ML-DFT (r2SCAN) predicts that Rb4CoCu2Si3Bi2S12 (space group Pmm2) (remark: without LO-TO splitting) has a maximum zone-center phonon frequency (no LO-TO splitting) of 588 cm-1.

ML-r²SCAN+rVV10 gives Rb4SrGd2ThO8 (space group P21/c) (remark: without LO-TO splitting) a maximum zone-center phonon frequency (no LO-TO splitting) of 558 cm-1.

ML-r²SCANh predicts that Ba6SnO8 (space group Fm-3m) (remark: without LO-TO splitting) has a maximum zone-center phonon frequency (no LO-TO splitting) of 501 cm-1.

ML-r²SCAN+rVV10 gives BaTbAgTe3 (space group Cmcm) (remark: without LO-TO splitting) a maximum zone-center phonon frequency (no LO-TO splitting) of 146 cm-1.

ML-DFT (r2SCAN) gives Li6La2Ti2NbO11 (space group Fmm2) (remark: without LO-TO splitting) a maximum zone-center phonon frequency (no LO-TO splitting) of 721 cm-1.

ML-DFT (r2SCAN) gives Y3NiPd2 (space group P21/m) (remark: without LO-TO splitting) a maximum zone-center phonon frequency (no LO-TO splitting) of 189 cm-1.

ML-r²SCAN+rVV10 predicts that ordered CaS0.5Se0.5 (space group R-3m) (remark: without LO-TO splitting) has a maximum zone-center phonon frequency (no LO-TO splitting) of 278 cm-1.

ML-DFT (r2SCAN) predicts that BaRhIrGe2 (space group I-4m2) (remark: without LO-TO splitting) has a maximum zone-center phonon frequency (no LO-TO splitting) of 253 cm-1.